Calculated results with some random noise added

formula; space group; case; method; remark; result
rock-salt MgO; -; Cr in interstitial configuration in charge state +3, unpaired electrons: 3; approximate HSE06; "1 of the search's elastic bands or relaxations gave no result, which could hide a lower path; In r2SCAN a form with the displaced host atom further from the guest, or the host further rearranged, lies up to 0.8 eV below the lowest compact form"; migration barrier (in all three dimensions) 1.78 eV
CoSi2; Fm-3m; Ge hopping via vacancies, fluorite-type, on Si's site, paired with a vacancy of Si; approximate r2SCAN; -; migration barrier (in all three dimensions) 1.52 eV
TiO2; P42/mnm; Al on the Ti site paired with a Ti vacancy in charge state -5, rutile; approximate HSE06; The guest and the vacancy have formal charges of one sign, so they may repel, and be kept together only by the definition; migration enthalpy (in all three dimensions) 1.63 eV
Al2O3; -; Ge on the Al site paired with a Al vacancy carrying total charge -2, θ-phase; approximate HSE06; -; migration enthalpy (along [0 1 0]) 3.5 eV
diamond; -; 0 state of diffusing Zn interstitials; approximate HSE06; "At the lowest form the closed shell isn't the lowest electronic state; In r2SCAN, at the lowest form, the triplet lies only -0.04 eV from the closed shell before it relaxes, and no path was calculated in it"; migration enthalpy (along [1 0 -1]) 1.66 eV
Sc2O3; Ia-3; F migration by the interstitial mechanism, bixbyite, charge -1; approximate r2SCAN; -; long-range migration barrier (in all three dimensions) 2.36 eV
La2O3; P-3m1; Al migration by the interstitial mechanism, hexagonal, charge +1; approximate r2SCAN; The lowest form's or the saddle's largest moves, in the smaller cell and then in HSE06, add up to over 0.8 Å, so HSE06's value is less sure; migration barrier (within the (0 0 1) plane) 1.12 eV